Estimates, from a fitted model

Columns: ML-estimated lattice thermal conductivity [W/(m K)]; ML-estimated shear modulus [GPa]; ML-estimated heat of formation [eV/atom]
GeIn3SbTe7: 0.60 14.5 -0.29
Sb2Sn3: 2.30 23.3 -0.08
YbZrIn0.87Ir0.13: 3.12 34.4 -0.45
La0.98Sm0.02PPd: 3.31 44.0 -1.4
Ca2YInS5 (space group Cmc21): 1.68 28.3 -1.9
Ag3ErBr6: 0.284 7.5 -1.2
lanthanum yttrium sulfide: 2.15 33.8 -2.4
CsSnNbSe5: 0.54 10.9 -0.8
Ge0.97Sb0.03: 14.8 43.0 0.01
Li3Hg3Ge3SbP6: 1.44 30.3 -0.24
Nb0.85Co0.99Ir0.01Sb: 4.42 74 -0.35
EuZn2Bi2: 1.92 19.3 -0.47
Ba0.5336Ca0.3864Fe4Sb12.04: 1.63 52 -0.20
MgZrSb2: 4.03 36.7 -0.67
Tb2TeI: 2.69 20.3 -1.4
LaSb12N4: 1.41 27.0 -0.05
V0.06Co1.032Nb2.94S6: 6.7 60 -1.2
Cs3FeCu15Au2Se11: 0.60 18.2 -0.41
Cu2Ga0.2Ge0.8Se3: 2.12 23.2 -0.33
BaAgN: 2.04 24.2 -0.37
SrBa2Sb2: 1.08 14.2 -1.2
Nb0.86Co0.85Zr0.15Sb: 5.6 81 -0.46
W0.96Mo0.04S2: 97 42.4 -0.9
Dy2Ge5Pd3: 2.65 45.7 -0.77
EuCu2Te2: 1.24 21.0 -0.8
YAsPt (space group F-43m): 2.91 53 -1.3
ReSO: 37.1 98 -1.0
Ni3Si2Se2: 3.62 43.4 -0.42
CdGa2SnSb2As2: 4.74 28.9 -0.19
Nb0.8Co0.9Ti0.1Sb: 3.88 74 -0.39
SrHo3Cd2As2P3: 1.96 39.7 -1.2
EuPd1.7Au0.3Ga2: 2.19 27.2 -0.77